A machine-learned model estimated all of the following values to approximate the stated functional; they are not calculations or measurements. Some random noise has been added.

For the binding energy (neutral pair relative to its separate neutral parts, positive if bound) for a single Mo interstitial as a nearest neighbour of a substitutional Pd atom in Ge, the ML-estimated HSE06 value is about 1.7 eV.
The table lists the ML-estimated HSE06 neutral-pair binding energy (positive when the pair is more stable than its separate neutral parts) for Sc on the Si sublattice with Pt on the Si sublattice as its nearest neighbour in SiGe as about 0.4 eV.
ML-estimated HSE06 | the Zr_Si substitutional defect paired with Zn occupying one Ge site at nearest-neighbour distance in SiGe, ordered as zinc blende (the real alloy is random) | defect binding energy (pair and separate parts all uncharged, positive means bound) | 1.1 eV
The ML-estimated HSE06 number for the defect-pair binding energy (all species neutral, positive for attraction) of the Ti_Si substitutional defect directly beside the Li interstitial in silicon is 0.77 eV.
System: the Si vacancy next to the Cd-on-Ge substitution in SiGe (remark: all defects neutral); functional: ML-estimated HSE06; binding energy: 2.16 eV.
Within ML-estimated HSE06, the total binding energy for the vacancy-dopant cluster ZnAsV in Si (Fd-3m) (remark: all defects neutral) comes to about 3.7 eV.
ML-estimated HSE06 predicts the capture energy (drop in energy on adding one neutral interstitial to the neutral cluster) for a vacancy with four Si on neighbouring lattice sites in Ge after capturing a single Ta interstitial to be 3.8 eV.
Our ML-estimated HSE06 estimate of the binding energy (separated minus paired, all defects neutral) for Ca at a site normally held by Ge next to an extra F atom between lattice sites in SiGe, ordered as zinc blende (the real alloy is random) is about 1.83 eV.
This section concerns the nearest-neighbour pair of one Ni atom in place of a host Ge atom and substitutional Pd on the Si site in SiGe, ordered as zinc blende (the real alloy is random), whose pairing energy (isolated neutral defects minus neutral pair, positive if bound) in ML-estimated HSE06 is 0.8 eV.
